To the reader: each result here is what a machine-learned model estimates the named functional would give, not a calculation or measurement. Some random noise has been added.

For the neutral complex binding energy for a defect pair in cubic BN with a single B interstitial next to the Cl_N substitutional defect, the surrogate HSE06 value is -0.4 eV.
With exchange and correlation described by surrogate HSE06, the binding energy (neutral pair relative to its separate neutral parts, positive if bound) for a pair of adjacent defects in Hf0.5Zr0.5O2 in hafnia's polar orthorhombic form, with Hf and Zr in alternate (001) planes comprising Cr substituting for Zr and Pd occupying one Zr site is 1.2 eV.
Within surrogate HSE06, the neutral-pair binding energy (positive when the pair is more stable than its separate neutral parts) for a single Si atom replacing O and an interstitial Na atom side by side in Ga2O3 (C2/m) comes to 1.03 eV.
The surrogate HSE06 result for the neutral complex binding energy of a complex of interstitial Li and one Ag atom in an interstitial position at nearest-neighbour separation in rhombohedral LaAlO3 is about 0.9 eV.
For the first-neighbour pair formed by the N_O substitutional defect and an extra Fe atom between lattice sites in SnO2, surrogate HSE06 gives the pair binding strength (energy by which the neutral pair lies below its separate neutral constituents) as 2.73 eV.
With the surrogate HSE06 functional, the association energy (energy released on pairing, with all species neutral) for a vacancy on the Ti sublattice immediately neighbouring S at a site normally held by O in tetragonal SrTiO3 works out to about 2.46 eV.
The table lists the surrogate HSE06 neutral complex binding energy for the Ru-on-Be substitution adjacent to a single Nb interstitial in wurtzite BeO as 4.36 eV.
